# Predictions of a model fitted to DFT for possibly hypothetical materials (not first-principles results)

| formula | space group | system | theory | remark | result |
|---|---|---|---|---|---|
| CaSm2NiO6(010) surface | P21/c | from the bulk band edges | ML-r2SCAN | 4f levels left out | ionization energy 6.20 eV |
| HZrO3 | P-1 | at 300 K | ML-r2SCAN | - | isotopically pure lattice thermal conductivity 5.7 W/(m K) |
| InxGa1−xAs (x = 0.25)/InAs1−xPx (x = 0.375) interface, strained to GaAs (001) | - | - | ML-HSE06 + spin-orbit coupling | this method failed a lab check | hole barrier from the first layer into the second -0.04 eV |
| Y3TaO7 | C2221 | Ta on Y's site | ML-DD-RSH-CAM | further charges may be stable | transition level above valence band (0/-1) 5.10 eV |
| NaTiO3 | C2/c | - | ML-r2SCAN | - | electronic permittivity 3.30 |
| MnFePt6Rh2Au2 | Cm | - | ML-r2SCAN | - | phonon-limited resistivity at 300 K 27.2 μΩ cm |
| W(110) on Sr2TiO4(001) (K2NiF4 structure) | - | - | ML-r²SCAN+rVV10 with HSE06 band edges | - | electron barrier -0.19 eV |
| Ba4PdCu(011) surface | P2/m | - | ML-r2SCAN | - | surface energy 0.33 J/m² |
| β-(InxGa1−x)2O3 (x = 0.125)/β-Al1.25In0.5Ga0.25O3 interface, strained to β-Al1.5Ga0.5O3 (010) | - | - | an ML model of a dielectric-dependent hybrid + spin-orbit coupling | this method failed a lab check | electron barrier from the first layer into the second 0.62 eV |
| β-Al0.75In0.5Ga0.75O3/β-Ga2O3 interface, strained to β-Al0.5Ga1.5O3 (010) | - | - | an ML model of a dielectric-dependent hybrid + spin-orbit coupling | this method failed a lab check | electron barrier from the first layer into the second 0.09 eV |
| LaY2Al3S6 | C2/m | - | ML-r²SCAN+rVV10 | - | electron effective mass 0.60 electron masses |
| Sc3GaC6N12 | Fdd2 | - | ML-r2SCAN | without LO-TO splitting | highest zone-center phonon 2296 cm⁻¹ |
| glassy In31Ge7Te25Se37 (at.%) | - | - | ML-r²SCAN+rVV10 | a learned potential made the glass | formation energy -0.36 eV/atom |
| AsSeI3 | C2/c | - | ML-r²SCAN+rVV10 | - | estimated band gap 1.15 eV |
| InP (111)A [F-43m] with a CdTe (110) [F-43m] overlayer, lattice match 2 | - | - | ML-r²SCAN+rVV10 with HSE06 band edges | - | valence offset (film less substrate) 0.11 eV |
| Cu2SiS3 | Cc | substitutional Mg impurity at the Cu site (Mg_{Cu}) | ML-r²SCAN with HSE06 band edges | further charges may be stable | transition level above valence band (+1/0) 2.20 eV |
| LaScO3/NaSbO3 interface, strained to NdScO3 (001) | - | - | an ML model of a dielectric-dependent hybrid + spin-orbit coupling | this method failed a lab check | hole barrier from the first layer into the second 0.49 eV |
| SrCaMnCu7SiSb | P2/c | - | ML-r2SCAN | - | estimated band gap 0.00 eV |
| Zn2TeSe | Cm | As on Se's site, in the growth that favours it most | ML-r²SCAN+rVV10 with HSE06 band edges | further charges may be stable | formation energy with Fermi level in mid gap -0.02 eV |
| InGa2Sb3 | Cmc21 | Se on Sb's site | ML-DD-RSH-CAM | further charges may be stable | transition level above valence band (+1/0) 0.66 eV |
| HfSc7ZnGa9S27 | P1 | - | ML-HSE06 | - | estimated band gap 2.71 eV |
| SiP2 | Pbam | substitutional Ge impurity at the P site (Ge_{P}) | ML-HSE06 | further charges may be stable | transition level above valence band (+1/0) 0.24 eV |
| Mg3ZnMn4F16 | Cmm2 | - | ML-r²SCAN+U | - | estimated band gap 3.77 eV |
| CaTi3O7 | Pnma | - | ML-HSE06 | - | estimated band gap 4.89 eV |